{"compound": "Pd₃P/Ga₂AsSb(110) metal-semiconductor junction", "method": "ML-r2SCAN", "interface energy [J/m²]": 0.24}
{"compound": "VIr3 on H-terminated diamond(110)", "method": "ML-r2SCAN", "interface energy [J/m²]": 1.84}
{"compound": "Ir/ZnO(0001) metal-semiconductor junction", "method": "ML-r2SCAN", "interface energy [J/m²]": 2.38}
{"compound": "MoPt₂Si₃/3C-SiC(110) metal-semiconductor junction", "method": "ML-r2SCAN", "interface energy [J/m²]": 1.71}
{"compound": "HfOs/CdS(0001̄) metal-semiconductor junction", "method": "ML-r2SCAN", "interface energy [J/m²]": 0.19}
{"compound": "NiSi/AlGaSb₂(001) metal-semiconductor junction", "method": "ML-r2SCAN", "interface energy [J/m²]": 1.07}
{"compound": "HIr on Ge(001)", "method": "ML-r2SCAN", "interface energy [J/m²]": -0.20}
{"compound": "FeGe/GaAs(001) metal-semiconductor junction", "method": "ML-r2SCAN", "interface energy [J/m²]": 1.57}